# Learned estimates of DFT results for known or invented materials

With ML-r2SCAN+rVV10, we obtain for Ge0.48Sb0.24Se0.28 glass (remark: a learned potential made the glass) a mass density of 5.28 g cm⁻³. With ML-HSE06, we obtain for the (110) surface of GaAlP2 (I-42d) (from the bulk band edges) an IP of 6.00 eV. With ML-r2SCAN, we obtain for Nb3AcS6 (No. 193) a total (electronic + ionic) dielectric constant of 14.4. With ML-HSE06, we obtain for WRh2Ir5 (P-1) an estimated electronic band gap of 0.00 eV. With ML-r2SCAN+rVV10 with HSE06 band edges, we obtain for Fm-3m Ag(100) on F-43m AlSb(110) (remark: this method failed a lab check) a ΦBn of 1.03 eV. Calculations on Ra6SbAs2 (No. 12) with ML-r2SCAN yield a Drude plasma energy ħΩ_p of 1.08 eV. With ML-r2SCAN, we obtain for NbSnBaCsO6 (No. 129) an optical dielectric constant calculated with r2SCAN of 4.58. With ML-r2SCAN, we obtain for Hg6Cd3Ca2Ba4Se15 (No. 119) a total (electronic + ionic) dielectric constant of 18.4. With ML-r2SCAN with HSE06 band edges, we obtain for ErAs on Si(001) (remark: this method failed a lab check; 4f levels left out) a ΦBn of 0.31 eV. Calculations on YTaO4 (P2/c) with ML-HSE06 yield an optical dielectric constant of 4.07. Calculations on the Ca5Si3/BP(110) contact with ML-r2SCAN yield an interfacial energy σ of 0.66 J m⁻². Calculations on a neutral titanium vacancy in TiGeO4 (No. 65) (under titanium-rich conditions) with ML-r2SCAN+U yield a formation enthalpy of 14.80 eV. With ML-r2SCAN, we obtain for Zr3Gd4O12 (No. 2) a mean linear CTE at room temperature of 7.3 ppm/°C. Calculations on a sulfur vacancy in Al2CaS4 (No. 70) with ML-r2SCAN with HSE06 band edges (remark: further charges may be stable) yield a (1−/0) CTL above the VBM of 4.06 eV. Calculations on Ga7Nb2Ac7Se2N8 (No. 1) with ML-r2SCAN+rVV10 yield a ΔEf of -1.24 eV per atom. With ML-r2SCAN+rVV10, we obtain for Ni2Cr2Se5 (P21/m) a ΔEf of -0.58 eV per atom. Calculations on LiClO2 (No. 63) with ML-r2SCAN yield an electron effective mass of 0.87 m_0. Calculations on C on O's site in Li8PbO6 (R-3) (in the growth that favours it most) with ML-r2SCAN with HSE06 band edges (remark: further charges may be stable) yield a formation energy with the Fermi level at midgap of 6.89 eV. With ML-r2SCAN with hybrid band edges, we obtain for the amorphous Si2Ta2O9/ML WS2 interface (remark: a learned potential made the glass; this method failed a lab check) a conduction band offset ΔEc (positive if lower in WS2) of 0.99 eV. With ML-r2SCAN+U, we obtain for W3SrBa4O12 (No. 71) an electron effective mass of 1.23 m_0. With an ML model of the study of adsorption in HSE06 (starting from r2SCAN+rVV10's structures), we obtain for a (10-2)-oriented surface of BiCsTeS (No. 14) a ΔE_O* (HSE06) of 1.63 eV. With ML-r2SCAN+rVV10, we obtain for Cd3MgSr4Te4Se4 (No. 156) an electron effective mass of 0.217 m_0. With ML-HSE06, we obtain for a nickel-for-aluminum substitution in AlCd2AgTe4 (No. 121) (remark: further charges may be stable) a (1−/0) CTL above the VBM of 0.31 eV. With ML-r2SCAN+rVV10, we obtain for NaBrO2·3H2O (P-1) a K0 of 21.3 GPa. With ML-r2SCAN, we obtain for Be2Mn6As3PI4 (No. 5) (temperature: 300) a mean κ_lat at room temperature with no phonon–isotope scattering (r2SCAN phonon BTE) of 1.46 W/mK. Calculations on Al0.1875In0.8125P/AlP0.6875As0.3125, coherently strained to (001)-oriented CdSe0.6875Te0.3125 with ML-HSE06 with spin–orbit coupling (remark: this method failed a lab check) yield a conduction band offset ΔEc (positive if lower in In0.8125Al0.1875P) of -0.08 eV. Calculations on Y0.49C0.24H0.27 glass (mass density 1.436 g cm⁻³) with ML-r2SCAN (remark: a learned potential made the glass) yield a dielectric constant κ (static) of 14.5. With ML-r2SCAN on a learned potential's paths, we obtain for migration of the strontium interstitial in AlSr3As2 (No. 62) (path: the easiest) a diffusion barrier of 0.48 eV. With ML-r2SCAN, we obtain for Ac2La4B2SeN8 (C2/c) (remark: without LO-TO splitting) a highest optical phonon frequency at Γ of 1432 1/cm. Calculations on a zinc vacancy in In2ZnTeS3 (No. 1) with ML-DD-RSH-CAM (remark: further charges may be stable) yield a (1−/0) CTL above the VBM of 1.05 eV. Calculations on WPdMgO6 (No. 149) with ML-r2SCAN yield an optical dielectric constant of 6.17. Calculations on WGaLaO6 (No. 33) with ML-r2SCAN yield a K0 of 169 GPa.